These calculated values have been blurred a little, so none is exact

C [Fd-3m], Ge on C's site next to N on C's site; approximate HSE06; pair binding energy (isolated defects minus complex) for neutral defects: 0.63 eV
β-silicon nitride [P6_3/m, No. 176], S_i migration, doubly negative; approximate r²SCAN; migration barrier along [0 0 1]: 0.15 eV
A-lanthanum(III) oxide, V_O–Sr_La center; approximate HSE06; pair binding energy (isolated defects minus complex) for neutral defects: 3.11 eV
indium(III) phosphide, vacancy-assisted diffusion of substitutional sulfur on phosphorus sites, net charge 0; approximate r²SCAN; energy barrier for three-dimensional migration: 1.64 eV
monoclinic HfO2 [P21/c], Lu on Hf's site next to Ti on Hf's site; approximate HSE06; pair binding energy (isolated defects minus complex) for (Lu_Hf–Ti_Hf)^2+ formed from Lu_Hf^+ + Ti_Hf^+: 0.06 eV
4H-silicon carbide, P_C–Al_Si center; approximate HSE06; pair binding energy (isolated defects minus complex) for neutral defects: 3.29 eV
ordered Hf0.5Zr0.5O2 [Pc, No. 7], V_O–Sr_Hf center, an ordered alloy; approximate HSE06; acceptor level (0/-) above Ev: 4.43 eV
baddeleyite (zirconium oxide), Mg_Zr–Cl_O center; approximate HSE06; pair binding energy (isolated defects minus complex) for EF = Ev + Eg/2: 1.64 eV